Approximate values: calculated results with some random noise added.

According to approximate hybrid DFT (HSE06), the top of the highest hop in which the guest moves for vacancy-assisted diffusion of substitutional S on As sites in ordered zinc-blende In0.5Ga0.5As (P-4m2, +2 charge state) (remark: The search reached its limit of time before it had tried every likely hop, so a lower path is likelier than usual; The guest and the vacancy have formal charges of one sign, so they may repel, and be kept together only by the definition) equals about 1.94 eV.
The approximate DFT (r2SCAN) top of the highest hop in which the guest moves for vacancy-assisted diffusion of substitutional Ti on Zn sites in zinc-blende ZnSe (F-43m, neutral) is 1.52 eV.
The entry for vacancy-assisted diffusion of substitutional W on Ta sites in WC-type TaN (P-6m2) records the approximate DFT (r2SCAN) top of the highest hop in which the guest moves as about 1.87 eV.
Property: top of the highest hop in which the guest moves; system: vacancy-assisted diffusion of substitutional Sn on Ti sites in hcp Ti (P63/mmc); approximate DFT (r2SCAN) value: about 0.47 eV.
If approximate hybrid DFT (HSE06) is used for N migration by the vacancy mechanism in WS2 (P63/mmc, bulk 2H, on S's site, paired with a vacancy of S, charge -1), the resulting top of the highest hop in which the guest moves is 2.93 eV.
For vacancy-assisted diffusion of substitutional O on S sites in bulk 2H-MoS2 (P63/mmc, neutral) (remark: At the highest saddle the closed shell isn't the lowest electronic state; If the spin changes on the way, to 2 unpaired electrons, the barrier in r2SCAN could be as low as 2.74 eV; If the spin changes on the way, to 2 unpaired electrons, the barrier in HSE06 could be as low as 2.54 eV), the top of the highest hop in which the guest moves expected from approximate DFT (r2SCAN) is about 2.89 eV.
Based on approximate hybrid DFT (HSE06), the top of the highest hop in which the guest moves for vacancy-assisted diffusion of substitutional Cl on O sites in bixbyite Y2O3 (Ia-3, +3 charge state) is estimated at 1.43 eV.
Note on vacancy-assisted diffusion of substitutional La on Zr sites in tetragonal ZrO2 (P42/nmc, -5 charge state) (remark: r2SCAN's barrier changed by -3.96 eV from the smaller supercell to the larger, so it may not be converged in the cell's size; With this defect the whole of the smaller supercell can distort from the tetragonal structure, and fall in r2SCAN by 1.0 eV; The lowest form's or the saddle's largest moves, in the smaller cell and then in HSE06, add up to over 0.8 Å, so HSE06's value is less sure): top of the highest hop in which the guest moves with approximate DFT (r2SCAN) is 2.09 eV.
With the approximate DFT (r2SCAN) functional, the top of the highest hop in which the guest moves for vacancy-assisted diffusion of substitutional Nb on Ni sites in fluorite-type NiSi2 (Fm-3m) (remark: The r2SCAN search in 96 sites also met a path whose top is at only about 2.6 eV) works out to 2.2 eV.
What does approximate hybrid DFT (HSE06) give for the top of the highest hop in which the guest moves of vacancy-assisted diffusion of substitutional Ge on In sites in zinc-blende InP (F-43m, -2 charge state)? about 3.4 eV.
Turning to vacancy-assisted diffusion of substitutional Si on Ti sites in hcp Ti (P63/mmc), the approximate DFT (r2SCAN) top of the highest hop in which the guest moves amounts to 0.8 eV.
The approximate DFT (r2SCAN) number for the top of the highest hop in which the guest moves of Mo migration by the vacancy mechanism in Co (P63/mmc, hcp, on Co's site, paired with a vacancy of Co) is 0.63 eV.
If approximate DFT (r2SCAN) is used for vacancy-assisted diffusion of substitutional Co on Cu sites in fcc Cu (Fm-3m), the resulting top of the highest hop in which the guest moves is 0.76 eV.
This section concerns vacancy-assisted diffusion of substitutional Hf on Sc sites in bixbyite Sc2O3 (Ia-3, -2 charge state), whose top of the highest hop in which the guest moves in approximate DFT (r2SCAN) is 3.52 eV.
For the top of the highest hop in which the guest moves of vacancy-assisted diffusion of substitutional Pd on Ni sites in fluorite-type NiSi2 (Fm-3m) (remark: In r2SCAN the search met a form with two or more host atoms on other elements' sites, 2.0 eV under the path's top), approximate DFT (r2SCAN) yields about 3.50 eV.
